Compound  Symmetry  System  Method  Remark  Result
Sr8BiIn15O32  R-3m  -  ML-r2SCANh  -  predicted energy band gap 2.57 eV
Hf<sub>2</sub>Zr<sub>6</sub>Al<sub>13</sub>ZnIr<sub>22</sub>  Pm, No. 6  -  ML-r2SCAN, quasi-harmonic to first order  -  direction-averaged linear expansion coefficient α<sub>L</sub>(300 K) computed with the r2SCAN functional 7.2 ppm/K
bilayer Pd(OH)2  -  -  ML-r2SCAN+rVV10  this method failed a lab check  energy per unit area required to separate the layers 0.729 J/m2
Hf<sub>3</sub>Te<sub>2</sub> (001)/Hf<sub>2</sub>S (10-12)  -  -  ML-r2SCAN+rVV10  this method failed a lab check  work per unit area to separate the interface into two free surfaces 1.62 J/m2
RbGd(SeO<sub>4</sub>)<sub>2</sub>  C2/m, No. 12  -  ML-r2SCAN  -  hole mass 6.7 m₀
SrGd2MgAlSi3O11N  F222  -  ML-HSE06  -  predicted energy band gap 4.07 eV
HgGeS3  Pnma  (001) surface  ML-r2SCAN  -  VBM depth below vacuum 6.29 eV
CoCr(VO<sub>4</sub>)<sub>2</sub>  P31m, No. 157  -  ML-r2SCAN+U  -  modulus of rigidity (G) 55 GPa
Ca4Mn4V4BiAs7  P63mc  -  ML-HSE06  -  predicted energy band gap 0.18 eV
Pt (100)/K<sub>2</sub>MgH<sub>4</sub> (001) interface  -  -  ML-r2SCAN+rVV10 with HSE06 band edges  this method failed a lab check  φ<sub>Bn</sub> 0.97 eV
amorphous Si74Al20Y6 oxynitride with 20% N  -  -  an ML model of a learned potential  -  density ρ 2.69 g cm⁻³
YBS<sub>3</sub>  R-3c, No. 167  -  ML-r2SCAN+rVV10  -  predicted energy band gap 2.61 eV
Hf<sub>4</sub>Al<sub>3</sub>Ga<sub>4</sub>BO<sub>20</sub>  Pmc2<sub>1</sub>, No. 26  -  ML-HSE06, on the structure from r2SCAN+U  -  clamped-ion dielectric permittivity ε(∞) 3.49
ScCu/BAs (001)  -  -  ML-r2SCAN  -  energy per unit interface area -0.53 J/m2
La<sub>2</sub>Zn<sub>5</sub>As<sub>2</sub>H<sub>2</sub>O<sub>14</sub>  P-1, No. 2  -  ML-r2SCAN  -  bulk elastic modulus 93 GPa
interface between AlBa and a-HfSiO<sub>4</sub>, with 2 interfacial O atoms per nm²  -  -  ML-r2SCAN  a learned potential made the glass; this method failed a lab check  EWF 3.62 eV
Re(0001) on MoSi-ended Mo3Si(001) (A15 structure)  -  -  ML-r2SCAN+rVV10  this method failed a lab check  reversible work per unit area to separate the interface into two free surfaces 4.65 J/m2
Sr<sub>2</sub>PaVS<sub>6</sub>  P2<sub>1</sub>/c, No. 14  substitutional Cl on the S site (Cl<sub>S</sub>)  ML-r2SCAN+rVV10 with HSE06 band edges  further charges may be stable  charge-state transition level (-/0) referenced to the VBM 1.97 eV
Ba<sub>3</sub>SnO (100)/HfS<sub>2</sub> (0001) interface  -  -  ML-r2SCAN+rVV10 with HSE06 band edges  this method failed a lab check  φ<sub>Bn</sub> 0.27 eV
Ni<sub>8</sub>H<sub>7</sub>  Fm-3m, No. 225  -  ML-r2SCAN  -  predicted energy band gap 0.00 eV
InGa<sub>2</sub>Se<sub>4</sub>  Imm2, No. 44  vacancy on the Ga sublattice (V<sub>Ga</sub>), under the most favorable growth conditions for the defect  ML-r2SCAN+rVV10 with HSE06 band edges  further charges may be stable  formation energy ΔE<sub>f</sub> with the Fermi level at the center of the bandgap 1.17 eV
junction between Al<sub>0.375</sub>Ga<sub>0.625</sub>P<sub>0.5</sub>Sb<sub>0.5</sub> and Hg<sub>0.1875</sub>Zn<sub>0.5625</sub>Cd<sub>0.25</sub>S<sub>0.4375</sub>Se<sub>0.4375</sub>Te<sub>0.125</sub> (substrate: InP(001))  -  -  ML-HSE06 with spin–orbit coupling  this method failed a lab check  hole barrier from Al<sub>0.375</sub>Ga<sub>0.625</sub>P<sub>0.5</sub>Sb<sub>0.5</sub> into Hg<sub>0.1875</sub>Zn<sub>0.5625</sub>Cd<sub>0.25</sub>S<sub>0.4375</sub>Se<sub>0.4375</sub>Te<sub>0.125</sub> 0.80 eV
Ca<sub>4</sub>Zr<sub>3</sub>W<sub>4</sub>C<sub>8</sub>  C2/m, No. 12  -  ML-PBEsol  -  bulk resistivity at room temperature 61 uOhm cm
La<sub>3</sub>O<sub>2</sub>S  P-3m1, No. 164  -  ML-PBEsol  -  modulus of rigidity (G) 52 GPa